| Formula | Symmetry | Method | Free-carrier plasma energy without interband screening [eV] |
|---|---|---|---|
| hexagonal N4Si4SrY | P-6m2, No. 187 | ML-r2SCAN | 3.18 |
| hexagonal Ca2Pd6YZn9 | P6/mmm, No. 191 | ML-r2SCAN | 5.20 |
| rhombohedral Ca4Er3LaSe8 | R-3m, No. 166 | ML-r²SCAN+rVV10 | 4.02 |
| orthorhombic Ca2GaPt7VZn5 | Amm2, No. 38 | ML-r2SCAN | 2.94 |
| orthorhombic Ge3Mg2Sr | Cmmm, No. 65 | ML-r2SCAN | 5.96 |
| orthorhombic B4TiTm | Pbam, No. 55 | ML-r2SCAN | 3.41 |
| monoclinic MgNi8Y2 | C2/m, No. 12 | ML-r2SCAN | 2.97 |
| tetragonal Cu2InSn2 | P4/nmm, No. 129 | ML-r2SCAN | 6.96 |
| orthorhombic Pd8Sb2Zn | Immm, No. 71 | ML-r2SCAN | 4.55 |
| AlRh4S8 | F-43m | ML-r2SCAN | 1.16 |
| monoclinic CrPt2Sn8Sr8 | P2/c, No. 13 | ML-r2SCAN | 2.25 |
| monoclinic Au7Ir3 | C2/m, No. 12 | ML-r2SCAN | 4.43 |
| trigonal Al2LaPt2Sc | P-3m1, No. 164 | ML-r2SCAN | 4.15 |
| tetragonal AlAu2Zr3 | P4/mmm, No. 123 | ML-r2SCAN | 4.65 |
| cubic RhTe | Pm-3m, No. 221 | ML-r2SCAN | 5.97 |
| tetragonal Ir2Si2Sm | I4/mmm, No. 139 | ML-r2SCAN | 4.43 |